Estimates for ideal, clean interfaces

compound	theory	remark	work of separation [J/m²]
I4/mmm Ba2PbO4(001) on I4/mcm Ba3TiS5(001)	ML-r2SCAN+rVV10	-	0.7
cubic AuZn(111) grown on hexagonal YGa2(10-11)	ML-r2SCAN+rVV10	-	2.4
rhombohedral RbDyO2(10-14) grown on tetragonal CuInSe2(101)	ML-r2SCAN+rVV10	-	0.6
Pm-3m NiAl(110) on I-42d CuInS2(110)	ML-r2SCAN+rVV10	this method failed a lab check: work of separation	1.3